Machine-learning estimates for materials that may not exist.

ML-r²SCAN gives Fe2ZnMgGe2O9 in P1 a hole effective mass of 7 mₑ.

ML-r2SCAN+rVV10 predicts that C19H16Sb2O2S in P4/nmm has a hole effective mass of 4 mₑ.

ML-r2SCAN+rVV10 gives O4HN5 in P2_1/c a hole effective mass of 13 mₑ.

ML-r2SCAN+rVV10 predicts that Te6H8Cl2N2Pd in P2/c has a hole effective mass of 0.8 mₑ.

ML-HSE06 with spin-orbit coupling where it matters, averaged at 300 K, over all directions gives Ga4Sb3P in P-1 a HSE06 mean hole effective mass m_h* of 0.26 mₑ.

ML-r2SCAN+rVV10 predicts that C15H18N2O2 in P1 has a hole effective mass of 10 mₑ.

ML-r²SCAN gives CdRb2H4 in Pnma a hole effective mass of 2.6 mₑ.

ML-r²SCAN gives LiSi2N3 in Cmc2_1 a hole effective mass of 2.1 mₑ.

ML-r²SCAN predicts that double perovskite WMgLaNaO6 in C2/m has a hole effective mass of 3 mₑ.

ML-r²SCAN predicts that HfO(SO4) in Pnma has a hole effective mass of 2.2 mₑ.

ML-r²SCAN gives ZrScKO4 in P-42_1m a hole effective mass of 3 mₑ.

ML-r2SCAN+rVV10, without spin-orbit coupling, averaged at 300 K, over all directions predicts that NH4Cs4Mn2I9 in I-4m2 has a direction-averaged hole mass of 2.4 mₑ.

ML-r2SCAN+rVV10 predicts that ScP2S8 in P-1 has a hole effective mass of 2.8 mₑ.

ML-r²SCAN gives RhLi3F6 in R-3 a hole effective mass of 20 mₑ.

ML-r²SCAN predicts that CdCaPH in P4/nmm has a hole effective mass of 0.5 mₑ.

ML-r2SCAN+rVV10 predicts that Rb3BrCl2 in Immm has a hole effective mass of 3.0 mₑ.

ML-r²SCAN gives KAu3Te2 in R-3m a hole effective mass of 0.5 mₑ.

ML-r2SCAN+rVV10 gives CdMgTe2 in R3m a hole effective mass of 0.7 mₑ.

ML-r2SCAN+rVV10 predicts that Cs2KSbTe3 in P213 has a hole effective mass of 8 mₑ.

ML-r²SCAN predicts that Sn4PbCa3O12 in P2/m has a hole effective mass of 1.9 mₑ.

ML-r2SCAN+U gives RbAl(C2O4)2·2H2O in C2/m a hole effective mass of 9 mₑ.

ML-r2SCAN+U predicts that NiCo3F12 in C2/c has a hole effective mass of 12 mₑ.

ML-r2SCAN+rVV10 predicts that Tl5Br2Cl3 in C2/m has a hole effective mass of 0.6 mₑ.

ML-r²SCAN predicts that Mo2CuLi2O8 in P-1 has a hole effective mass of 9 mₑ.